| Crystal | Space group | Case | Method | Remark | Result |
|---|---|---|---|---|---|
| BN | P6₃/mmc | point defect O_N | ML-r²SCAN | further charges may be stable | (+/0) donor level above the valence band 4.4 eV |
| Cl₂₆Fe₆LaTcTl₆ | P3̄m1 | - | ML-HSE06 | - | estimated E_gap 2.0 eV |
| Mg₂O₅Rh₂ | P3̄1m | (0001) surface, from the bulk band edges | ML-HSE06 | - | valence band maximum below the vacuum level 5.6 eV |
| Ga₂GeIr₄NY₂ | Pmm2 | - | ML-r²SCAN | - | modulus of rigidity 72 GPa |
| tetragonal ZrO₂(101) on an orthorhombic LaGaO₃(100) substrate | - | - | ML-r2SCAN+rVV10 | this method failed a lab check | work of separation per unit area 2.0 J m-2 |
| non-crystalline SiO₂-MgO-SrO-Al₂O₃ (27.5 mol% MgO, 27.5 mol% SrO and 9.9 mol% Al₂O₃, balance SiO₂) | - | - | an ML model of a learned potential | - | specific mass 3.2 g/cm3 |
| Cu2F3 | C2/c | - | ML-r²SCAN | - | Drude plasma energy ħΩ_p 1.3 eV |
| C₂In₃ | P321 | - | ML-r²SCAN | - | incompressibility 70 GPa |
| CsKAg4Te2Se | P4/nmm | - | ML-HSE06 | - | high-frequency dielectric constant 6.6 |
| Al₃C₆Ti₂V₆ | Pbcn | - | ML-r²SCAN | - | modulus of rigidity 147 GPa |
| BiInO4 | P-421m | - | ML-HSE06 | - | estimated E_gap 0.7 eV |
| face-centered tetragonal In | - | dilute limit of Mn doping | ML-r²SCAN | - | solution energy relative to the elemental solute 0.4 eV |
| Sr24ScTl3Bi2Pb6O36 | C2 | - | ML-r²SCAN | - | incompressibility 78 GPa |
| cubic SiC₂N₄(110) on a hexagonal BeO(101̄0) substrate, fit 3 | - | - | ML-r2SCAN+rVV10 | this method failed a lab check | work of separation per unit area 0.5 J m-2 |
| CaV(PO4)2 | C2/m | - | ML-r2SCAN+U | - | modulus of rigidity 57 GPa |
| AgCu₂SbSe₄ | I4̄2m | - | ML-r2SCAN+rVV10 | - | estimated E_gap 0.0 eV |
| Yb₃Ge₅/ZnO(0001) interface | - | - | ML-r²SCAN | - | interface energy E_int -2.7 J m-2 |
| HfO₆Zr₂ | Pmma | (100) surface | ML-r²SCAN | - | valence band maximum below the vacuum level 7.3 eV |
| AsInSe₃ | C2/m | point defect Ni_In | ML-HSE06 | further charges may be stable | (0/-) acceptor level above the valence band 0.1 eV |
| MgTe₂Zn | Cm | point defect Te_Zn, in the growth that favours it most | ML-r2SCAN+rVV10 with HSE06 band edges | further charges may be stable | defect formation energy at mid-gap 1.7 eV |
| trigonal GeO₂(101̄1) contacted by tetragonal NbPd₃(112) | - | - | ML-r2SCAN+rVV10 with HSE06 band edges | this method failed a lab check | n-type SBH 1.0 eV |
| Ag₂F₁₂Fe₂NaRb₃ | R3m | - | ML-r2SCAN, quasi-harmonic to first order | - | r²SCAN orientation-averaged coefficient of linear thermal expansion at 300 K 29 ×10⁻⁶ K⁻¹ |
| GaGe₂Re₂Si | P4mm | - | ML-r²SCAN | - | incompressibility 206 GPa |
| non-crystalline Se₅₉Sb₂₄Si₁₇ | - | - | ML-r2SCAN+D3 | a learned potential made the glass | estimated band gap (tail states excluded) 1.8 eV |